To the reader: each result here is what a machine-learned model estimates the named functional would give, not a calculation or measurement. Some random noise has been added.

Q: What is the estimated HSE06 defect-defect binding energy for a complex of interstitial O and the Re_Ge substitutional defect at nearest-neighbour separation in germanium (remark: all defects neutral)? A: about 0.4 eV.
The predicted interface segregation energy (lowest-energy interface site minus semiconductor bulk site) for a single Co interstitial at the Os/Si(110) interface (remark: an idealized interface), using estimated r2SCAN, is -2.0 eV.
Modelling the O interstitial trapped by a single InV defect in Si (Fd-3m) with estimated HSE06, one finds that the interstitial trapping energy (energy before capture minus energy after, neutral charge states throughout) is about 1.7 eV.
We consider Hf at an interstitial site in the first coordination shell of Sb substituting for S in WS2 (P63/mmc) (remark: all defects neutral), for which the estimated HSE06 defect-defect binding energy is 1.1 eV.
The estimated HSE06 number for the pair dissociation energy (energy needed to split the neutral pair into isolated neutral defects) of the Na_B substitutional defect in the first coordination shell of one Cr atom in an interstitial position in zinc-blende BAs is 3.0 eV.
Within the estimated HSE06 approximation, the complex binding energy (sum of the two neutral formation energies minus that of the neutral pair) for an interstitial Cu atom and a single Ru interstitial in adjacent positions in the tetragonal SrTiO3 lattice takes the value 0.6 eV.
The segregation energy (negative when the best interface site is more stable than a site inside the semiconductor) that estimated r2SCAN assigns to Zn occupying one Si site at the interface of Si(111) with an overlayer of Mg (hcp) (remark: an idealized interface) is about -1.51 eV.
With the estimated r2SCAN functional, the segregation energy (minimum dopant energy over interface sites minus its energy within the semiconductor) for one Ta atom in an interstitial position where Ir2Si (Co2Si type) meets Si(111) (remark: an idealized interface) works out to -3.5 eV.
For Re on the Si sublattice in the first coordination shell of a single Sc interstitial in silicon, the binding energy (energy released when two neutral defects form a neutral pair) expected from estimated HSE06 is 1.8 eV.
We consider Pb(111)/Al-ended 211 MAX-type Ti2AlC(0001) with C at a dose of 6.9e14 cm^-2 between film and substrate (remark: this method has passed no lab check, and failed one on pairs that react), for which the estimated r2SCAN+rVV10 work of adhesion (energy per area to part the interface into relaxed surfaces, leaving the impurity where the energy is lower) is 0.64 J/m2.
At the estimated r2SCAN level, the segregation energy (best interface site versus semiconductor bulk, negative values favour pile-up) for the Sc interstitial at the Ge(111) face beneath a layer of Gd5Si3 (remark: an idealized interface) is -3.1 eV.
Estimated r2SCAN+rVV10 puts the relaxed adhesion energy (work per area to split the interface, minimized over which surface keeps the impurity) for Zn(0001) on CrB-type TaB(111) with 1.1e15 atoms/cm² of Cl where the two meet (remark: this method has passed no lab check, and failed one on pairs that react) at about 0.62 J/m2.
With exchange and correlation described by estimated r2SCAN+rVV10, the relaxed work of separation for In(101)/VB(111) (CrB structure) with 9.2 Si atoms per square nanometre between film and substrate (remark: this method has passed no lab check, and failed one on pairs that react) is about 1.2 J/m2.
This section concerns CdTe (F-43m) containing substitutional P on the Cd site and an extra Cu atom between lattice sites as nearest neighbours, whose neutral complex binding energy in estimated HSE06 is 1.5 eV.
The estimated HSE06 value of the binding energy (cost of moving the two defects far apart, all species neutral) for vanadium at a site normally held by Ga paired with Br substituting for O at nearest-neighbour distance in Ga2O3 is about -1.04 eV.
With estimated r2SCAN+rVV10, the relaxed work of separation (cost per unit area of detaching the film, with the impurity on the more favourable face) for Co(0001) on delafossite-type PdCoO2(01-12) with 5.8 atoms of F per square nanometre between them (remark: this method has passed no lab check, and failed one on pairs that react) is 1.2 J/m².
System: interstitial Zn trapped by the vacancy-centred Be4V cluster in germanium (remark: all defects neutral); functional: estimated HSE06; stepwise interstitial binding energy: 2.47 eV.
The entry for Ga substituting for Si at the interface of Si(110) with an overlayer of HfGe2 (C49) (remark: an idealized interface) records the estimated r2SCAN segregation energy per atom (most stable interface position minus a position inside the semiconductor) as -1.3 eV.
